Read every value below as a machine-learned estimate of what the stated method would give, not as a calculation or measurement. Some random noise has been added.

Within the ML-r2SCAN approximation, the best-site segregation energy (interface minus semiconductor interior) for an extra Ti atom between lattice sites at the interface between TiPt3 (relaxed from COD 1539263) and Si(110) (remark: an idealized interface) takes the value about -2.13 eV.
ML-r2SCAN | one Ru atom in an interstitial position at the Si(111) face beneath a layer of Pd5In3 (remark: an idealized interface) | segregation energy per dopant atom | about -2.6 eV
Here the dopant segregation energy for an interface between Y and Ge(111) containing Bi substituting for Ge (remark: an idealized interface) is given by ML-r2SCAN as -1.26 eV.
For a pair of adjacent defects in bulk 2H-MoS2 comprising Na on the Mo sublattice and substitutional N on the S site, we find the ML-HSE06 neutral-pair binding energy to be 0.4 eV.
Result for Zn(0001)/C-ended tungsten carbide-type WC(0001) with F at 0.56 monolayer coverage between film and substrate (remark: this method has passed no lab check, and failed one on pairs that react), ML-r2SCAN+rVV10 level, relaxed interfacial work of separation: 2.5 J/m².
The pair binding strength (energy by which the neutral pair lies below its separate neutral constituents) for Re on the Si sublattice and As at a site normally held by Si on neighbouring sites in SiGe, ordered as zinc blende (the real alloy is random), according to ML-HSE06, is 1.41 eV.
The dopant segregation energy (positive if the dopant prefers the semiconductor interior to every interface site) for an interstitial Mo atom at the junction of LaZn4 and Si(001) (remark: an idealized interface), according to ML-r2SCAN, is about -2.9 eV.
If ML-r2SCAN is used for Ag(111)/SrO-ended SrTiO3(001) (cubic perovskite structure) with F at an areal density of 9.9 nm^-2 between film and substrate (remark: not checked against measurements), the resulting film-substrate work of separation (including relaxation, with the impurity remaining on the surface where it is more stable) is 1.2 J/m².
Result for the Tl(0001)/B-ended TaB2(0001) (aluminium diboride structure) interface after the addition of 12.1 atoms of Cl per square nanometre (remark: this method has passed no lab check, and failed one on pairs that react), ML-r2SCAN+rVV10 level, relaxed separation work: about 0.29 J/m².
With the ML-HSE06 functional, the pairing energy (isolated neutral defects minus neutral pair, positive if bound) for silicon containing an interstitial N atom and one Mo atom in place of a host Si atom as nearest neighbours works out to about 1.9 eV.
